Surrogate-model predictions

Formula & Case & Functional & Long-range migration barrier [eV] \\
\hline
zinc-blende GaSb & vacancy-mediated Ge_Ga (V_Ga partner) carrying total charge 0 & surrogate r2SCAN & 1.57 \\